# Neural-network predictions for known or invented materials

compound; theory; remark; static relative permittivity ε_r
amorphous In2O3-ZnO-SnO2-SiO2 (16.3 mol% ZnO, 16.3 mol% SnO2 and 4.9 mol% SiO2, balance In2O3); ML-DFT-r2SCAN; a learned potential made the glass; 15.6
amorphous Al2O3-TiO2-ZrO2-La2O3 (30.1 mol% ZrO2, 25.3 mol% Al2O3 and 11.6 mol% La2O3, balance TiO2); ML-DFT-r2SCAN; a learned potential made the glass; 18.8
amorphous Zr0.65Bi0.27Si0.08O1.31N0.37; ML-DFT-r2SCAN; a learned potential made the glass; 25.7
amorphous In0.59Sn0.41O1.705; ML-DFT-r2SCAN; a learned potential made the glass; 15.7
amorphous Ta66Si34 oxynitride with 15% N; ML-DFT-r2SCAN; a learned potential made the glass; 13.1
amorphous ZrO2/La2O3-doped SiO2 (11.2 mol% ZrO2 and 2 mol% La2O3); ML-DFT-r2SCAN; a learned potential made the glass; 5.20
amorphous SiO2-Al2O3-B2O3 (24.8 mol% Al2O3 and 5.9 mol% B2O3, balance SiO2); ML-DFT-r2SCAN; a learned potential made the glass; 4.96
amorphous Ge58As15Te13Se14; ML-DFT-r2SCAN; a learned potential made the glass; 23.6